Sc₂Mn₅(100) in P1, #1 | an ML model of the study of adsorption in HSE06 (starting from r2SCAN's structures) | adsorption energy of O by HSE06 -2.83 eV
amorphous Zn oxynitride with 18% N | ML-r2SCAN with HSE06's shift (remark: a learned potential made the glass; this method failed a lab check) | estimated Tauc gap 1.96 eV
amorphous Sb42Al37La21 oxynitride with 26% N | an ML model of a learned potential | density 4.87 g/cm³
Na₁₁V₄F₂₂ in P3m1, #156 | ML-r2SCAN+U+rVV10 and HSE06 | electronic permittivity 2.14
1L-α-In₂Se₃ (tetrahedral In down) in contact with Al(100) | ML-r2SCAN+rVV10 | unrelaxed work of separation 0.29 J/m²
Sr₂Mg(BO₃)₂ in R3̄m, #166, Sr(Mg) | ML-r2SCAN with HSE06 band edges (remark: further charges may be stable) | transition level above valence band (0/-1) 5.97 eV
Pb₃CdSe₄ in R3̄m, #166, Vac(Se) | ML-DD-RSH-CAM (remark: further charges may be stable) | transition level above valence band (+1/0) 0.59 eV
Ba₁₆Na₈Y₇GaO₃₂ in I4/mmm, #139 | ML-DFT-r2SCAN | formation energy -2.82 eV/atom
In10Cu10Ge5Te12S18 in Cc | ML-DFT-r2SCAN | static dielectric constant 13.9
a-Hf₀.₆₇Al₀.₃₃OxNy (N/(N+O) = 0.3) | ML-DFT-r2SCAN (remark: a learned potential made the glass) | static dielectric constant 18.5
a-Zr₀.₉₃Si₀.₀₇OxNy (N/(N+O) = 0.39) | ML-r2SCAN+rVV10 (remark: a learned potential made the glass) | density 5.44 g/cm³
MgCu₆Zn₅ in P3̄m1, #164 | ML-DFT-r2SCAN | plasma energy in r2SCAN 8.67 eV
a-ZrO₂-Bi₂O₃-TiO₂ (22.7 mol% Bi₂O₃ and 19.6 mol% TiO₂, balance ZrO₂) | ML-r2SCAN+rVV10 (remark: a learned potential made the glass) | Young's modulus 90 GPa
BaMg2La2 in I4/mmm | ML-DFT-r2SCAN | shear modulus 14.3 GPa
cubic Na(110)/rhombohedral Ba₃V₂O₈(011̄2) | ML-r2SCAN+rVV10 with HSE06 band edges (remark: this method failed a lab check) | electron barrier 0.46 eV
hexagonal Al₄SiC₄, Liᵢ | an ML model of the study of a defect (r2SCAN, against HSE06's band edges) (remark: further charges may be stable) | defect's formation energy in mid-gap, under the growth that favours it 0.69 eV
Fm-3m VN(100) on Fm-3m BaTe(100) | ML-r2SCAN+rVV10 with HSE06 band edges (remark: this method failed a lab check) | electron barrier 0.74 eV
amorphous As48Si10S5Te37 | an ML model of a learned potential | density 4.71 g/cm³
KAg₂AsSe₄ in I4̄2m, #121 | ML-r2SCAN+rVV10 | bulk modulus 34.4 GPa
LaSc₀.₂₅Al₀.₇₅O₃/LaIn₀.₅Al₀.₅O₃ heterojunction grown on NaNbO₃(001) | an ML model of a dielectric-dependent hybrid + SOC (remark: this method failed a lab check) | electron barrier from the first layer into the second 0.36 eV
Cr(110)/olivine-structured Mg₂SiO₄(100) stack | ML-r2SCAN+rVV10 (remark: this method failed a lab check) | work of separation 1.17 J/m²
a-Al₂O₃-B₂O₃-CaO (23 mol% CaO and 17.7 mol% B₂O₃, balance Al₂O₃) | ML-r2SCAN+rVV10 (remark: a learned potential made the glass) | density 2.85 g/cm³
CaMnFeC2 in I-4m2 | ML-DFT-r2SCAN | plasma frequency 3.16 eV
ScCu₂Ga in contact with AlN(0001̄) | ML-DFT-r2SCAN | interface energy 1.22 J/m²